Estimates, from a fitted model

# ML-estimated bulk modulus B [GPa]
YMn2Te2 (P-3m1) is 39.7
Ba2NiGe2O7 (No. 113) is 90
BaPd6S7 is 74
KGaP2O7 is 55
Hf3Al8Nb is 121
Sc4Mn3Al6Se18 is 41.6
LaCeFe4 is 80
BiCl3O12 is 28.0
CsPt2NO5 is 71
LuAgC2 is 116
Al2Ga is 73
Sn2Te3 (No. 148) is 31.2
Rb3Ti2I9 is 11.6
CsNiO3 is 33.6
YbFe2Sb2 is 59
BaAl2P2O7 is 60
NiGeSe3 (No. 148) is 38.4
Cd0.955Hg0.045Te is 40.7
Sr4AlN5C is 74
Pr2CuS4 is 73
Ta3Pt2N is 310
Ga0.06Sn0.94 is 50.1
PdRuO3 (No. 62) is 222
NdFeAsO0.9F0.1 is 96
Na8Zn3Sn2O9 is 47.8
Sb3TeI is 29.5
PtI2 (No. 72) is 20.1
SmYO3 is 150
SnIF is 21.5
Al2Cr is 110
CeAl4Ge12 is 77
K3LuSi2Se7 is 21.8